# A fitted model's guesses for possibly hypothetical materials

ML-r2SCAN+rVV10 run on film of Ni3P(100) (I-4) on ScS(100) (Fm-3m) (remark: this method failed a lab check) finished: work of separation W_sep = 2.2 J m-2
ML-PBEsol run on NiGeO3 in R3c, No. 161 finished: modulus of rigidity = 111 GPa
ML-r2SCAN and HSE06 run on magnesium tantalum oxide Mg3Ta2O8 in Cmce, No. 64 finished: electronic dielectric constant = 3.1
ML-HSE06 run on dysprosium bismuth selenide DyBiSe3 in R3m, No. 160 (remark: 4f levels left out) finished: predicted E_gap = 1.6 eV
ML-HSE06 with spin–orbit coupling run on InAs0.4375P0.5625/MgSe0.875Te0.125 on In0.375Al0.625As(001) (remark: this method failed a lab check) finished: electron barrier from InAs0.4375P0.5625 into MgSe0.875Te0.125 = 0.9 eV
ML-r2SCAN run on gallium molybdenum tin nitride Ga2Mo2Sn2N in I4/mmm, No. 139 finished: Drude plasma frequency = 4.2 eV
ML-r2SCAN run on La2Yb7Al16Ni7 in P-62m finished: average linear thermal expansivity at T = 300 K = 12 ppm/K
ML-r2SCAN+rVV10 with HSE06 band edges run on Bi2Te2Se in R-3m, Ge on Bi's site (remark: further charges may be stable) finished: trap level E_t − E_v (0/-) = 0.0 eV
ML-r2SCAN+rVV10 with HSE06 band edges run on PtS2 monolayer contacted by Al(100) (remark: this method failed a lab check) finished: E_c − E_F at the interface = 1.1 eV
ML-r2SCAN+rVV10 with HSE06 band edges run on GaSe(0001) (P-6m2) on top of BeO(10-10) (P63mc) finished: hole barrier from GaSe into BeO = 3.0 eV
ML-r2SCAN+D3 run on a-As22Si11Te67 (remark: a learned potential made the glass) finished: predicted band gap E_g excluding band-tail states = 1.1 eV
ML-r2SCAN+rVV10 run on HfS2 monolayer contacted by Bi(0001) finished: unrelaxed work of adhesion = 0.3 J m-2
ML-r2SCAN run on Pd on Si(001), with segregated Pt finished: areal energy density of the interface = -3.7 J m-2
ML-HSE06 run on RbZnI3 in P63/mmc, (10-10) surface, from the bulk band edges finished: VBM depth below vacuum = 5.8 eV
ML-r2SCAN with hybrid band edges run on SiGe3 covered by a-Be0.8Si0.2O1.2 (remark: a learned potential made the glass; this method failed a lab check) finished: electron injection barrier = 3.7 eV
ML-r2SCAN run on gadolinium aluminum gallium oxide Gd12Al3GaO24 in C2/c, No. 15 finished: E_form = -3.6 eV per atom
ML-r2SCAN+rVV10 run on Pt3IrS8 in Pmma finished: modulus of rigidity = 32 GPa
ML-r2SCAN+rVV10 run on cadmium palladium fluoride CdPdF4 in I4/mcm, No. 140 (remark: without LO-TO splitting) finished: maximum zone-center phonon frequency (no LO-TO splitting) = 532 cm^-1
ML-HSE06 run on lanthanum niobium oxide LaNbO in P-6m2, No. 187 finished: predicted E_gap = 0.0 eV
ML-r2SCAN+rVV10 run on amorphous 59.3SiO2–13.6B2O3–9.9Al2O3–17.3ZrO2 (mol%) (remark: a learned potential made the glass) finished: gravimetric density = 2.7 g cm⁻³
ML-HSE06 run on Mn6Si2Ni10S7 in Pmmm, No. 47 finished: predicted E_gap = 0.0 eV
ML-r2SCAN+rVV10 run on TlCuY2SeS3(001) in P2/m, No. 10 finished: VBM depth below vacuum = 4.4 eV
ML-RPBE run on Zn15O16 in R-3m, (10-14) surface finished: RPBE adsorption energy of O = 2.6 eV
ML-r2SCAN+U run on TiMn3VCrO12 in P1, No. 1 (remark: without LO-TO splitting) finished: maximum zone-center phonon frequency (no LO-TO splitting) = 851 cm^-1
ML-r2SCAN+rVV10 run on CoAs2Ru in P4/mmm, No. 123 finished: predicted E_gap = 0.0 eV
ML-r2SCAN run on Pt5InBi intermetallic in P4/mmm, No. 123 finished: bulk elastic modulus = 177 GPa
ML-RPBE run on YAsGe4 in P21/m, (100) surface finished: RPBE adsorption energy of N = 0.6 eV
ML-r2SCAN run on PrNiIn intermetallic in P-62m, No. 189, V_{Ni}[0], Ni-rich regime finished: energy of formation = 0.6 eV
ML-r2SCAN+rVV10 run on amorphous 88Y2O3–12Sc2O3 (mol%) (remark: a learned potential made the glass) finished: ΔE_form = -3.8 eV per atom
ML-r2SCAN run on Ge2Ni7Rh in C2/m finished: bulk elastic modulus = 211 GPa
ML-r2SCAN+rVV10 run on Na(110) on top of rhombohedral trifluoride-structured AlF3(11−20) (remark: this method failed a lab check) finished: work of separation W_sep = 0.5 J m-2
ML-r2SCAN run on Ca4Mg15Ag2Pd intermetallic in P-6m2, No. 187 finished: predicted E_gap = 0.0 eV